ML estimates for known or invented materials (not first-principles results).

[ML-r2SCAN+rVV10] melt-quenched amorphous tantalum aluminum titanium oxide (Ta0.49Al0.28Ti0.23O2.105) (remark: a learned potential made the glass): dens. = 5.96 g/cm3
[ML-r2SCAN+rVV10] amorphous Sb32Ga11Se57 (remark: a learned potential made the glass): dens. = 5.13 g/cm3
[ML-r2SCAN+rVV10] melt-quenched amorphous Se-Si-In (13 at.% Si and 3 at.% In, balance Se) (remark: a learned potential made the glass): dens. = 3.97 g/cm3
[ML-r2SCAN+rVV10] melt-quenched amorphous Si-Mg-O (cation ratio Si:Mg = 76:24) (remark: a learned potential made the glass): dens. = 2.43 g/cm3
[ML-r2SCAN+rVV10] melt-quenched amorphous Ge-Te-Sb (32 at.% Te and 27 at.% Sb, balance Ge) (remark: a learned potential made the glass): dens. = 5.69 g/cm3
[ML-r2SCAN+rVV10] melt-quenched amorphous S-Ag-Zn (15 at.% Ag and 14 at.% Zn, balance S) (remark: a learned potential made the glass): dens. = 3.63 g/cm3
[ML-r2SCAN+rVV10] melt-quenched amorphous aluminum phosphorus boron oxide (Al0.75P0.15B0.1O1.65) (remark: a learned potential made the glass): dens. = 2.89 g/cm3
[ML-r2SCAN+rVV10] amorphous Si57N25B10Mg8 oxynitride with 46% N (remark: a learned potential made the glass): dens. = 3.06 g/cm3
[ML-r2SCAN+rVV10] melt-quenched amorphous B23.2Mg10.3Si9.4O43.4N13.7 (remark: a learned potential made the glass): dens. = 2.35 g/cm3
[ML-r2SCAN+rVV10] melt-quenched amorphous S-Ge-Te (37 at.% Ge and 13 at.% Te, balance S) (remark: a learned potential made the glass): dens. = 3.53 g/cm3
[ML-r2SCAN+rVV10] melt-quenched amorphous lanthanum hafnium silicon oxide (La0.6Hf0.22Si0.18O1.7) (remark: a learned potential made the glass): dens. = 6.37 g/cm3
[ML-r2SCAN+rVV10] amorphous Mn56Ta21Si15Ti8 oxide (remark: a learned potential made the glass): dens. = 4.75 g/cm3